Surrogate-model predictions

[ML-HSE06] monoclinic HfO2, barium substitutional on hafnium adjacent to a carbon interstitial defect (Ba_Hf–C_i): association energy (energy cost of separating the pair) for Ba_Hf′′ + C_i′ ⇌ (Ba_Hf-C_i)′′′ = 0.29 eV
[ML-HSE06] molybdenite (MoS2) (space group P63/mmc), nitrogen substitutional on sulfur adjacent to a zinc substitutional on molybdenum (N_S–Zn_Mo): association energy (energy cost of separating the pair) for neutral pair from neutral constituents = 0.32 eV